Rough figures, taken from calculations and perturbed at random

formula & space group & system & functional & remark & result \\
\hline
hexagonal La2O3 & - & yttrium on the lanthanum site beside fluorine replacing an oxygen atom & approximate HSE06 & a level of F_O(0) may be missing & neutral-state association energy -0.22 eV \\
silicon & - & S-on-Si substitution and Al occupying one Si site side by side & approximate HSE06 & - & binding energy for Al_Si(-1) + S_Si(+1) → Al_Si–S_Si(0) 1.51 eV \\
alpha-quartz SiO2 & P3221 & N on O's site next to Sn on Si's site & approximate HSE06 & - & complex binding energy, N_O(0) + Sn_Si(0) → N_O–Sn_Si(0) 0.5 eV \\
4H-SiC & P63mc & complex of P at a Si site and the C vacancy & approximate HSE06 & - & distance of the +2/+1 level below the conduction band 2.83 eV \\